Calculated results with some random noise added

Within approximate r2SCAN, interstitial vanadium diffusion in fluorite-type CaF2 (3+ charge state, unpaired electrons: 2) (remark: r2SCAN's barrier changed by -0.44 eV from the smaller supercell to the larger, so it may not be converged in the cell's size) is found to have a migration barrier (in all three dimensions) of 2.44 eV.

N_i migration in bixbyite Sc2O3 (3+ charge state) was studied in approximate HSE06, where its migration barrier (in all three dimensions) equals 0.47 eV.

Zn_i migration in orthorhombic YF3 (neutral charge state) was studied in approximate HSE06, where its migration barrier (along [0 1 0]) equals 0.56 eV.

Na_i migration in rutile GeO2 (1+ charge state) was studied in approximate r2SCAN, where its migration barrier (along [0 0 1]) equals 0.06 eV.